# Surrogate-model predictions for known or invented materials

With ML-r2SCAN+rVV10 with HSE06 band edges, we obtain for K(110) bonded to Ca-ended CaTiO3(010) an electron injection barrier of 0.44 eV.
Calculations on glassy 34Al2O3·58.2SiO2·7.8Y2O3 with ML-r2SCAN+rVV10 (remark: a learned potential made the glass) yield a tensile modulus of 100 GPa.
Calculations on the point defect Zr_Sc in scandium indium sulfide (Sc3InS6) (R3, rhombohedral) with ML-r2SCAN with HSE06 band edges (remark: further charges may be stable) yield a (0/+) charge transition level above the VBM of 2.28 eV.
With ML-HSE, we obtain for ZnInON (Pmc2_1, orthorhombic) an ε_∞ of 5.56.
With ML-r2SCAN+rVV10, we obtain for NdDyTe2 (R-3m) an incompressibility of 69 GPa.
With an ML model of a dielectric-dependent hybrid with spin–orbit coupling, we obtain for the β-Al0.5In0.25Ga1.25O3–β-Al0.5Ga1.5O3 heterointerface (substrate: β-Al0.25Ga1.75O3(001)) (remark: this method failed a lab check) a hole barrier from β-Al0.5In0.25Ga1.25O3 into β-Al0.5Ga1.5O3 of 0.05 eV.
Calculations on amorphous Ir0.8Ta0.2O2.1/Si with ML-r2SCAN with hybrid band edges (remark: a learned potential made the glass; this method failed a lab check) yield an electron barrier from Si into Ir0.8Ta0.2O2.1 of 0.74 eV.
Calculations on the point defect Se_P in zinc phosphide (Zn7P10) (Fdd2, orthorhombic) with ML-r2SCAN with HSE06 band edges (remark: further charges may be stable) yield a (0/+) charge transition level above the VBM of 2.07 eV.
Calculations on the (100) facet of yttrium nitride (YN) (Fm-3m, cubic) with ML-r²SCAN yield a valence band maximum below the vacuum level of 3.33 eV.
Calculations on PtCoO2(01-12) [R-3m] on Ca3PN(110) [Pm-3m] with ML-r2SCAN+rVV10 with HSE06 band edges (remark: this method failed a lab check) yield an electron injection barrier of 1.77 eV.
With ML-r²SCAN, we obtain for glassy 78.6PbO·19.4HfO2·2Ta2O5 (remark: a learned potential made the glass) a dielectric constant κ (static) of 20.8.
With ML-r²SCAN, we obtain for lithium beryllium chloride (Li2BeCl4) (I-42d, tetragonal) a static ε_r of 4.91.
With ML-r2SCAN+rVV10, we obtain for CaMg5Bi4 (P-3m1) a κ_L (avg., isotopically pure, 300 K, r2SCAN-BTE) of 1.39 W m⁻¹ K⁻¹.
Calculations on a CuAu3(111) [Pm-3m]/Ag2GeS3(100) [Cmc2_1] junction, lattice match 2 with ML-r2SCAN+rVV10 (remark: this method failed a lab check) yield a separation work of 0.77 J/m².
With ML-r2SCAN+rVV10, we obtain for gold tungsten selenide (AuW7Se16) (C2/m, monoclinic) a shear modulus G of 28.0 GPa.
With an ML model of a dielectric-dependent hybrid with spin–orbit coupling, we obtain for the β-Al0.25In0.5Ga1.25O3–β-AlGaO3 heterointerface (substrate: β-Al0.75Ga1.25O3(001)) (remark: this method failed a lab check) a hole barrier from β-Al0.25In0.5Ga1.25O3 into β-AlGaO3 of 0.40 eV.
With ML-r²SCAN, we obtain for the Mg-Ir-Al compound Mg2Ir2Al3 (C2/m, monoclinic) an estimated band gap of 0.00 eV.
Calculations on the (115) facet of Mn-Ir compound Mn3Ir (P4/mmm, tetragonal) with ML-r²SCAN yield a work function of 4.55 eV.
With ML-r²SCAN, we obtain for Hf2Pd on AlN(0001) a specific interface energy γ_i of 1.66 J/m².
With ML-r²SCAN, we obtain for the (10-2) facet of La-Ti-Tc compound LaTi3Tc4 (Pm, monoclinic) a surface energy γ of 1.62 J/m².
With ML-r2SCAN+D3, we obtain for glassy As50Se42S8 (remark: a learned potential made the glass) a ΔE_form of 0.00 eV atom⁻¹.
With ML-r2SCAN and r2SCAN+rVV10, we obtain for SrV2O2F8 (P-1) a static ε_r of 7.6.
With ML-r²SCAN, we obtain for the (100) facet of sodium iridium phosphide (Na3Ir4P4) (I-43m, cubic) a surface energy γ of 1.07 J/m².
Calculations on the (10-1) facet of tin titanium oxide (SnTi2O6) (C2/m, monoclinic) with ML-r2SCAN+rVV10 yield a surface energy γ of 1.28 J/m².
With ML-r2SCAN with HSE06 band edges, we obtain for the point defect Cr_V in V2SiO4 (Cmmm, orthorhombic) (in the growth environment that most promotes this defect) (remark: further charges may be stable) a defect formation energy at mid-gap of 0.81 eV.
Calculations on glassy Fe74Si9B8Te9 with ML-r²SCAN (remark: a learned potential made the glass) yield a per-atom formation energy of 0.05 eV atom⁻¹.
Calculations on the β-Al1.5In0.5O3–β-AlGaO3 heterointerface (substrate: β-Al0.5Ga1.5O3(010)) with an ML model of a dielectric-dependent hybrid with spin–orbit coupling (remark: this method failed a lab check) yield a hole barrier from β-Al1.5In0.5O3 into β-AlGaO3 of -0.23 eV.
With ML-r2SCAN+rVV10 with HSE06 band edges, we obtain for Ag(110) [Fm-3m] on AgGaSe2(101) [I-42d] (remark: this method failed a lab check) an electron injection barrier of 0.44 eV.
Calculations on the (100) facet of C8H8Br2HfN2S2 (C2/c, monoclinic) (from the bulk band edges) with ML-HSE yield a valence band maximum below the vacuum level of 6.17 eV.
Calculations on Mg2InGaAg2Te6 (Cm, monoclinic) (temperature: 300) with ML-r²SCAN yield a κ_L (avg., isotopically pure, 300 K, r2SCAN-BTE) of 1.55 W m⁻¹ K⁻¹.
Calculations on glassy Ge23Si23Te54 with ML-r²SCAN (remark: a learned potential made the glass) yield a dielectric constant κ (static) of 16.8.
With ML-r²SCAN, we obtain for the Mg-Au-Cu-Al compound MgAu4Cu2Al (R-3m, rhombohedral) a free-carrier plasma frequency of 7.91 eV.